Properties predicted by machine learning.

InSbSe (space group Pm), neutral Se vacancy, at the Se-rich extreme
functional: ML-r2SCAN+rVV10
formation energy: 2.29 eV

LuHfBiCO7 (space group P-43m), O interstitial
functional: ML-DD-RSH-CAM
remark: further charges may be stable
transition level above valence band (+1/0): 1.37 eV